Machine-learning estimates, not calculations

crystal  system  method  result
wurtzite GaN  C on Ga's site next to Y on Ga's site  ML-estimated HSE06  binding energy (attraction positive) for C_Ga(+2) + Y_Ga(0) → C_Ga–Y_Ga(+2) 0.79 eV
cuprite Cu2O  diffusing In interstitials with charge +1  estimated r2SCAN  migration barrier 0.48 eV